Machine-learning estimates, not calculations

HoHg(111) [Pm-3m]/Ba5Sb4(201) [Cmce] junction
functional: ML-r2SCAN+rVV10
remark: this method failed a lab check: work of separation
ideal work of separation: 1.54 J m-2

P42/mnm IrO2(100) on Fm-3m ZrN(100)
functional: ML-r2SCAN+rVV10
ideal work of separation: 3.86 J m-2

TbHg(110) [Pm-3m]/LuPd(111) [Pm-3m] junction
functional: ML-r2SCAN+rVV10
ideal work of separation: 2.31 J m-2

I4/mmm In(101) on Pnma Ca2Si(100)
functional: ML-r2SCAN+rVV10
remark: this method failed a lab check: work of separation
ideal work of separation: 1.3 J m-2

molybdenum dioxide (010) [P21/c]/YPd3(111) [Pm-3m] junction
functional: ML-r2SCAN+rVV10
ideal work of separation: 2.05 J m-2

osmium(0001) [P63/mmc]/potassium hexachloropalladate(IV) (100) [Fm-3m] junction
functional: ML-r2SCAN+rVV10
remark: this method failed a lab check: work of separation
ideal work of separation: 0.51 J m-2

iron carbide (010) [Pnma]/CaAg(010) [Cmcm] junction
functional: ML-r2SCAN+rVV10
ideal work of separation: 2.14 J m-2

PdGa(100) [P213]/Na3AgO2(001) [Ibam] junction
functional: ML-r2SCAN+rVV10
remark: this method failed a lab check: work of separation
ideal work of separation: 0.9 J m-2

rhenium(0001) on Sn-terminated zirconium tin carbide (0001)
functional: ML-r2SCAN+rVV10
remark: this method has passed no lab check, and failed one on pairs that react
ideal work of separation: 3.5 J m-2

PrHg(100) [Pm-3m]/potassium triselenide (010) [Cmc21] junction
functional: ML-r2SCAN+rVV10
remark: this method failed a lab check: work of separation
ideal work of separation: 2.75 J m-2

NdZn(111) [Pm-3m]/gold(111) [Fm-3m] junction
functional: ML-r2SCAN+rVV10
ideal work of separation: 2.92 J m-2

Zr5Te4(110) [I4/m]/tantalum(110) [Im-3m] junction
functional: ML-r2SCAN+rVV10
ideal work of separation: 2.1 J m-2